Li3BN2 (P21/c, monoclinic), beryllium on the boron site (Be_B) / ML-HSE (remark: further charges may be stable) / acceptor ionization energy (-/0) 0.92 eV
BaTa2V2O11 (P-3m1, trigonal) / ML-r²SCAN / me* 1.10 m₀